Estimates from a network trained on simulations for known or invented materials (not simulated directly)

Crystal & Symmetry & Theory & Rms Fermi velocity [×10⁵ m/s] \\
\hline
NiCo$_3$ & P4/mmm, tetragonal & ML-DFT-r2SCAN & 5.3 \\